Estimated by a model fitted to DFT

crystal	functional	remark	work per unit area to separate the interface into two free surfaces [J m⁻²]
orthorhombic Ba2ZnBi2 (011) with a body-centered cubic Ta (110) overlayer	ML-predicted r2SCAN+rVV10	this method failed a lab check: work of separation	2.03